Surrogate-model predictions

| Compound | Symmetry | System | Functional | Remark | Result |
|---|---|---|---|---|---|
| alpha-quartz GeO2 | - | Vac_Ge–Ni_i complex | ML-estimated HSE06 | shallow levels aren't counted | trap level E_t − E_v (+/0) 2.06 eV |
| hexagonal GaN | - | O_N–W_Ga complex | estimated HSE06 | shallow levels aren't counted | trap level E_t − E_v (4+/3+) 0.43 eV |
| monoclinic ZrO2 | P2_1/c | Cl_O–Sb_Zr complex | ML-estimated HSE06 | shallow levels aren't counted | trap level E_t − E_v (0/-) 4.9 eV |
| rutile SnO2 | - | defect pair of H in an interstitial position and vanadium in an interstitial position | ML-predicted HSE06 | shallow levels aren't counted | trap level E_t − E_v (4+/3+) 1.62 eV |
| anatase (TiO2) | - | P_Ti–F_i complex | estimated HSE06 | shallow levels aren't counted | trap level E_t − E_v (2+/+) 0.75 eV |
| MgO | Fm-3m | As on O's site next to Zr on Mg's site | estimated HSE06 | shallow levels aren't counted | trap level E_t − E_v (+/0) 5.35 eV |
| beta-Ga2O3 | C2/m | C_O–Mo_Ga complex | estimated HSE06 | shallow levels aren't counted | trap level E_t − E_v (3+/2+) 1.76 eV |
| HfZrO4 | Pc | B_Zr–Ba_Hf complex, an ordered alloy | ML-HSE06 | shallow levels aren't counted | trap level E_t − E_v (0/-) 1.11 eV |